Q: What does ML-r2SCAN+rVV10 with HSE06 band edges give for I4/mmm Ba<sub>2</sub>ZnN<sub>2</sub>(110) on I-42d CuGaS<sub>2</sub>(101)?
A: The conduction-band offset (Ba<sub>2</sub>ZnN<sub>2</sub> minus CuGaS<sub>2</sub>) is -0.81 eV.

Task: estimate the ML-r2SCAN+rVV10 with HSE06 band edges result for Pa-3 PtAs<sub>2</sub>(100) on R-3c InF<sub>3</sub>(11-20).
Answer: conduction-band offset (PtAs<sub>2</sub> minus InF<sub>3</sub>) -1.01 eV

Task: estimate the ML-r2SCAN+rVV10 with HSE06 band edges result for P-3m1 CaO<sub>2</sub>H<sub>2</sub>(0001) on F-43m LiAlSi(100).
Answer: conduction-band offset (CaO<sub>2</sub>H<sub>2</sub> minus LiAlSi) 1.77 eV

Q: What does ML-r2SCAN+rVV10 with HSE06 band edges give for Pa-3 RuS<sub>2</sub>(100) on Fm-3m KI(100)?
A: The conduction-band offset (RuS<sub>2</sub> minus KI) is -1.85 eV.

Q: What does ML-r2SCAN+rVV10 with HSE06 band edges give for Fd-3m Si(110) on P6<sub>3</sub>/mmc LiO(10-10), lattice match 3?
A: The conduction-band offset (Si minus LiO) is -1.91 eV.

Q: What does ML-r2SCAN+rVV10 with HSE06 band edges give for I4/mcm CsN<sub>3</sub>(112) on P4<sub>2</sub>/mnm SnO<sub>2</sub>(100), lattice match 2?
A: The conduction-band offset (CsN<sub>3</sub> minus SnO<sub>2</sub>) is 4.41 eV.

Q: What does ML-r2SCAN+rVV10 with HSE06 band edges give for F-43m TbNiSb(100) on Fd-3m Si(111), fit 3 (remark: 4f levels left out)?
A: The conduction-band offset (TbNiSb minus Si) is -0.33 eV.

Q: What does ML-r2SCAN+rVV10 with HSE06 band edges give for P21/m ZrSe3(001) on R-3c Al2O3(01-12), fit 2?
A: The conduction-band offset (ZrSe<sub>3</sub> minus Al<sub>2</sub>O<sub>3</sub>) is -5.26 eV.

Q: What does ML-r2SCAN+rVV10 with HSE06 band edges give for R-3m NaHF2(01-12) on Pnma BaI2(100)?
A: The conduction-band offset (NaHF<sub>2</sub> minus BaI<sub>2</sub>) is 2.03 eV.

Task: estimate the ML-r2SCAN+rVV10 with HSE06 band edges result for Fm-3m CaO(100) on Fm-3m CaS(100).
Answer: conduction-band offset (CaO minus CaS) 1.26 eV

Q: What does ML-r2SCAN+rVV10 with HSE06 band edges give for Pbcn MgTe<sub>2</sub>O<sub>5</sub>(010) on I4<sub>1</sub>/a SrMoO<sub>4</sub>(101)?
A: The conduction-band offset (MgTe<sub>2</sub>O<sub>5</sub> minus SrMoO<sub>4</sub>) is -0.38 eV.

Q: What does ML-r2SCAN+rVV10 with HSE06 band edges give for Fd-3m Si(111) on C2/c BiVO<sub>4</sub>(11-1)?
A: The conduction-band offset (Si minus BiVO<sub>4</sub>) is 0.13 eV.

Q: What does ML-r2SCAN+rVV10 with HSE06 band edges give for F-43m SiGe(110) on C2/c LaNbO<sub>4</sub>(010)?
A: The conduction-band offset (SiGe minus LaNbO<sub>4</sub>) is -0.05 eV.

Q: What does ML-r2SCAN+rVV10 with HSE06 band edges give for P63mc InN(11-20) on F-43m InP(111)A, fit 2?
A: The conduction-band offset (InN minus InP) is -1.34 eV.

Task: estimate the ML-r2SCAN+rVV10 with HSE06 band edges result for Fm-3m PbS(111) on P2<sub>1</sub>/m V<sub>2</sub>O<sub>5</sub>(001).
Answer: conduction-band offset (PbS minus V<sub>2</sub>O<sub>5</sub>) 0.17 eV

Task: estimate the ML-r2SCAN+rVV10 with HSE06 band edges result for Pnma Sr<sub>3</sub>GeO(010) on P-4m2 Si<sub>3</sub>Ge(112) [diamond structure (110)].
Answer: conduction-band offset (Sr<sub>3</sub>GeO minus Si<sub>3</sub>Ge) 0.15 eV

Q: What does ML-r2SCAN+rVV10 with HSE06 band edges give for P21/m V2O5(001) on P-62m SrP(10-10)?
A: The conduction-band offset (V<sub>2</sub>O<sub>5</sub> minus SrP) is -0.44 eV.

Task: estimate the ML-r2SCAN+rVV10 with HSE06 band edges result for Fm-3m KCl(110) on Ia-3 Lu2O3(110).
Answer: conduction-band offset (KCl minus Lu<sub>2</sub>O<sub>3</sub>) -0.31 eV

Q: What does ML-r2SCAN+rVV10 with HSE06 band edges give for I-42d AgInTe<sub>2</sub>(110) on Fd-3m Si(100), lattice match 4?
A: The conduction-band offset (AgInTe<sub>2</sub> minus Si) is -0.48 eV.

Q: What does ML-r2SCAN+rVV10 with HSE06 band edges give for Fm-3m CrN(100) on P-3m1 HfS<sub>2</sub>(0001)?
A: The conduction-band offset (CrN minus HfS<sub>2</sub>) is 0.55 eV.

Task: estimate the ML-r2SCAN+rVV10 with HSE06 band edges result for P-4m2 AlInAs2(112) [zincblende (110)] on Fm-3m Rb2TeCl6(100), fit 2.
Answer: conduction-band offset (AlInAs<sub>2</sub> minus Rb<sub>2</sub>TeCl<sub>6</sub>) 0.33 eV

Q: What does ML-r2SCAN+rVV10 with HSE06 band edges give for Fm-3m BaO(100) on 4H SiC(11-20)?
A: The conduction-band offset (BaO minus SiC) is -1.83 eV.

Task: estimate the ML-r2SCAN+rVV10 with HSE06 band edges result for P63/mmc BN(0001) on P-3m1 MgO2H2(0001).
Answer: conduction-band offset (BN minus MgO<sub>2</sub>H<sub>2</sub>) -2.08 eV

Q: What does ML-r2SCAN+rVV10 with HSE06 band edges give for P4/nmm LaSF(001) on Pnma Ca<sub>2</sub>Si(100)?
A: The conduction-band offset (LaSF minus Ca<sub>2</sub>Si) is -1.07 eV.